(511) SrNi3Bi2 surface in C2/m, no. 12 | an ML model of the study of adsorption in HSE06 (starting from r2SCAN's structures) | adsorption energy E_ads of S at the HSE06 level -1.57 eV
(0001) Fe3Co surface in P6_3/mmc, no. 194 | ML-DFT (r2SCAN) | r²SCAN adsorption energy of O -1.12 eV
(10-11) Hf3SnGe2 surface in P6_3/mmc, no. 194 | ML-RPBE | nitrogen adsorption energy calculated with the RPBE functional -1.53 eV
(110) Zn3P4S surface in Pna2_1, no. 33 | ML-RPBE | RPBE Ead(H2O) -0.39 eV
(001) Al2Mo3O12 surface in P2_1/c, no. 14 | ML-DFT (r2SCAN) | r²SCAN adsorption energy of C 4.61 eV
(100) MgS2 surface in Pa-3, no. 205 | ML-BEEF-vdW, on RPBE's structures | ΔE_ads of N* (DFT, BEEF-vdW) 1.89 eV
(012) Li4CrW2SbO12 surface in P1, no. 1 | an ML model of the study of adsorption in HSE06 (starting from r2SCAN's structures) | adsorption energy E_ads of H at the HSE06 level -0.99 eV
(10-10) Y2ReAl3 surface in P6_3/mmc, no. 194 | ML-RPBE | nitrogen adsorption energy calculated with the RPBE functional -1.57 eV
(10-10) Nb2PdK3 surface in P6_3/mmc, no. 194 | ML-RPBE | sulfur adsorption energy calculated with the RPBE functional -2.17 eV
(010) BiNbO4 surface in Cc, no. 9 | ML-RPBE | hydrogen adsorption energy calculated with the RPBE functional 0.25 eV
(21-31) TiMn16Co3Cu14H17 surface in R3m, no. 160 | ML-RPBE | hydrogen adsorption energy calculated with the RPBE functional -0.33 eV
(010) Cu4Mg4MnSe9 surface in Cm, no. 8 | ML-RPBE | hydrogen adsorption energy calculated with the RPBE functional 0.09 eV